Machine-learning estimates, not calculations

## P6/mmm LaZn5(10-10) on Immm RbO(011)
estimated r2SCAN+rVV10 results
remark: this method failed a lab check: work of separation
W$_{sep}$: 0.49 J m⁻²

## PdCu$_3$ (100) (Pm-3m)/WO$_3$ (001) (P4/nmm) stack
estimated r2SCAN+rVV10 results
remark: this method failed a lab check: work of separation
W$_{sep}$: 1.09 J m⁻²

## Mo$_3$B$_2$ (201) (P4/mbm)/SrBiO$_3$ (010) (P2$_1$/c) stack
estimated r2SCAN+rVV10 results
remark: this method failed a lab check: work of separation
W$_{sep}$: 3.22 J m⁻²

## TaIr$_3$ (100) (Pm-3m)/KZnF$_3$ (110) (Pm-3m) stack
estimated r2SCAN+rVV10 results
remark: this method failed a lab check: work of separation
W$_{sep}$: 1.86 J m⁻²

## MnPd (101) (P4/mmm)/KYS$_2$ (0001) (R-3m) stack
estimated r2SCAN+rVV10 results
remark: this method failed a lab check: work of separation
W$_{sep}$: 0.39 J m⁻²

## Ag (111) (Fm-3m)/MgCu$_2$ (110) (Fd-3m) stack
estimated r2SCAN+rVV10 results
W$_{sep}$: 2.29 J m⁻²

## Fd-3m MgCu2(100) on I4/mcm Nb5Si3(100)
estimated r2SCAN+rVV10 results
W$_{sep}$: 3.2 J m⁻²

## NiB (010) (Cmcm)/RbN$_3$ (001) (I4/mcm) stack
estimated r2SCAN+rVV10 results
remark: this method failed a lab check: work of separation
W$_{sep}$: 0.5 J m⁻²